| compound | symmetry | theory | conduction spin splitting coefficient α [eV Å] |
|---|---|---|---|
| rhombohedral BeBON | R3m | ML-r²SCAN + SOC | 0.009 |
| triclinic H37C24Br3O6 | P-1 | ML-r²SCAN + SOC | 0.000 |
| orthorhombic CdGeAsP | I2_12_12_1 | ML-r²SCAN + SOC | 0.137 |
| triclinic Cs2Li2GeO4 | P-1 | ML-r²SCAN + SOC | 0.000 |
| Cs3SnAc3S8 | I-4m2 | ML-r²SCAN + SOC | 0.057 |
| rhombohedral AcHI2 | R3m | ML-r²SCAN + SOC | 0.087 |
| tetragonal Sr(NH3)2Br2 | I4mm | ML-r²SCAN + SOC | 0.076 |
| Cs2Ag4SbPSe8 | I-42m | ML-r²SCAN + SOC | 0.086 |
| monoclinic Cs2SrPaSe4 | P2/m | ML-r²SCAN + SOC | 0.000 |
| monoclinic KTlZrSe3 | P2_1/m | ML-r²SCAN + SOC | 0.000 |
| rhombohedral ordered Mg0.25Cd0.75CO3 | R-3 | ML-r²SCAN + SOC | 0.000 |
| triclinic BaBi2F12 | P1 | ML-r²SCAN + SOC | 0.059 |